Estimates, from a fitted model

# ML-estimated band gap [electron-volts]; ML-estimated bulk modulus [gigapascals]; ML-estimated melting point [kelvin]; ML-estimated heat conductivity [W/(m K)]; ML-estimated heat of formation [eV/atom]
Si0.74TePb0.26 is 0.83 30 862 1.1 -0.21
Ca$_{0.99}$La$_{0.01}$SnO$_3$ is 4.61 160 2270 4.4 -2.62
Sm$_{0.2}$Nd$_{1.8}$Ru$_2$O$_7$ (Fd$\bar{3}$m) is 0.37 180 1916 3.1 -2.44
ZrSe$_{1.8}$S$_{0.2}$ is 1.07 37 1539 4.0 -1.53
Cu$_{1.9}$Ag$_{0.1}$HgSiS$_4$ (I$\bar{4}$) is 1.78 80 1222 1.1 -0.51
Rh$_6$Ga$_{32}$S$_{21}$ is 1.73 75 1167 3.6 -0.74
AgInSiO$_{0.12}$S$_{3.88}$ is 2.84 39 1159 0.78 -0.71
Ga2HgTe4 is 1.30 32 998 1.3 -0.38
Ga$_2$Tl$_2$SnS$_6$ is 2.41 27 989 0.70 -0.68
SiSb0.7O0.3 is 0.96 35 976 5.9 -0.40
CsCu is 2.35 8 566 4.1 0.10
Sc$_4$In$_2$S$_9$ is 2.11 77 1636 2.8 -1.69
Ne$_{0.94}$Tl$_{0.06}$ (Fm$\bar{3}$m) is 15.11 2.5 43.9 2.5 -1.37
WS$_{1.2}$Se$_{0.8}$ is 1.89 56 1611 50 -0.81
Rb$_2$Fe$_7$I$_5$O$_{14}$ is 1.78 53 1183 2.7 -1.39
Ga$_2$Se$_{2.69}$Te$_{0.31}$ is 2.15 37 1241 1.5 -0.78
GaN$_{0.9}$Sb$_{0.1}$ is 1.86 170 1854 24 -0.55
Nd$_{0.9}$Ba$_{3.1}$Bi$_3$ is 0.17 32 1554 0.73 -1.13
Ag$_2$Al$_2$GeS$_6$ is 2.98 44 1173 0.66 -0.80
Rb$_2$AgBiBr$_{3.3}$I$_{2.7}$ is 2.05 21 769 0.31 -1.08
Sr8.007Ge2.043Bi7.949Se22.8O1.2 is 0.78 42 1181 0.49 -1.11
CsScS$_2$ is 3.18 50 1730 1.8 -2.01
Mg2Ge0.5Si0.5O4 is 6.83 140 2066 5.3 -2.96
Ba2Rh0.08Ag0.92Si3 is 0.18 50 1429 1.3 -0.53
CH5As2GeBr3 is 2.44 11 429 1.2 -0.26
Rb$_2$Ge$_{0.94}$Sn$_{0.06}$B$_4$O$_9$ (P2$_1$) is 5.32 44 1160 2.0 -2.52
Rb0.8Cs0.2SmCdS3 is 3.04 32 1404 1.1 -1.65
Sn$_{0.28}$Ge$_{0.72}$Se is 1.00 35 811 0.8 -0.34
CuSe$_3$Cl$_{14}$ is 2.34 10 367 0.9 -0.50
VZn$_2$TmO$_6$ is 2.89 120 1435 2.3 -2.60
Zn$_3$Ga$_2$Si$_6$O$_{18}$ is 6.84 140 1697 4.8 -2.73
Sr12Ge17B8O58 is 5.21 100 1613 2.0 -2.59